These calculated values have been blurred a little, so none is exact.

The approximate r2SCAN meta-GGA prediction for the binding energy (positive if they attract) (In_Ge(-1) + v_Ge(-2) → In_Ge–v_Ge(-3)) of In on Ge's site next to a vacancy of Ge in diamond-cubic Ge (Fd-3m) is about 0.90 eV.
For vacancy-assisted diffusion of substitutional chlorine on oxygen sites in tin dioxide (SnO2) (P42/mnm, rutile, q = +3), the approximate r2SCAN meta-GGA migration barrier (in all three dimensions) is 1.6 eV.
Within approximate r2SCAN meta-GGA, the upper bound on the migration barrier (in all three dimensions) for vacancy-assisted diffusion of substitutional fluorine on oxygen sites in zirconia (ZrO2) (P21/c, monoclinic, q = +3) (remark: The guest and the vacancy have formal charges of one sign, so they may repel, and be kept together only by the definition) comes to 1.52 eV.
Here the unrelaxed work of separation for a crystalline MoTiC2 gate on amorphous ZrO2, with 2 interfacial O atoms per nm² (remark: a learned potential made the glass) is given by approximate r2SCAN meta-GGA as 3.4 J/m².
The value we adopt for the approximate HSE06 hybrid DFT binding energy (positive if they attract) (between neutral defects) of Ca on Zr's site next to Sr on Zr's site in monoclinic ZrO2 (P21/c) (remark: the host may rearrange around Ca_Zr–Sr_Zr(0); the host may rearrange around Ca_Zr(0); the host may rearrange around Sr_Zr(0)) is about 1.62 eV.
For interstitial Cu at the Si0.5Ge0.5/Ge(001) interface (incorporated dose: 1.55x10^14 at/cm2) (remark: another sort of site lies lower; the alloy is an ordered stand-in), approximate HSE06 hybrid DFT gives the segregation energy (from the interior of Ge) as about -0.31 eV.
Density functional theory with approximate r2SCAN meta-GGA puts the lowest energy found relative to the nearest pair (charge 0, 3.81 Å apart) for the aluminum-fluorine pair (Al_Sn–F_O) in rutile tin dioxide (P42/mnm) at about 0.6 eV.
Result for 1L-In2Se3-oct/1L-MoO3 (remark: unreliable, as it has next to no gap), approximate r²SCAN+rVV10 with HSE06 band edges level, electron barrier from the lower sheet into the upper: 0.46 eV.
In this work, the segregation energy from the bulk for substitutional Al on Si site 4 (2 Ti and 4 Si neighbors) in layer 2 of the a-Ti0.50Si0.50/Si interface (sample 9) at the approximate HSE06 + SOC level is about -1.61 eV.
What does approximate r2SCAN meta-GGA give for the segregation energy per defect of the molybdenum Σ11(113) boundary hosting carbon in interstitial void no. 1? about -2.84 eV.
For Mo_i migration in tungsten disulfide (WS2) (P63/mmc, bulk 2H, q = +1, unpaired electrons: 5) (remark: r2SCAN's barrier changed by -0.10 eV from the smaller supercell to the larger, so it may not be converged in the cell's size), the approximate HSE06 hybrid DFT migration barrier (within the (0 0 1) plane) is 0.4 eV.
Question: For substitutional Pb on Ge or Si sites at the Si0.75Ge0.25/Si(001) interface (incorporated dose: 0.84x10^14 at/cm2) (remark: the alloy is an ordered stand-in), what is the segregation energy (from the interior of Si0.75Ge0.25) in approximate r2SCAN meta-GGA? Answer: about -0.1 eV.
